Estimates for ideal, clean interfaces

[surrogate r2SCAN+rVV10] Pm-3m MgPd(100) on Pna21 ZnCl2(110) (remark: this method failed a lab check: work of separation): work of separation = 1.03 J/m²
[surrogate r2SCAN+rVV10] rhombohedral NiS(02-21) with an orthorhombic Y3Ge5(001) overlayer: work of separation = 1.81 J/m²